1. monoclinic NaTi4VMoO11 [Cm]: ML-r2SCAN+U modulus of rigidity (G) 63 GPa
2. tetragonal Sc2ReOs5B2 [P4/mbm]: ML-r2SCAN modulus of rigidity (G) 150 GPa
3. RbSr4P2I3 [Immm]: ML-r2SCAN modulus of rigidity (G) 14 GPa
4. tetragonal CsCa4As2P [P4/mmm]: ML-r2SCAN+rVV10 modulus of rigidity (G) 16 GPa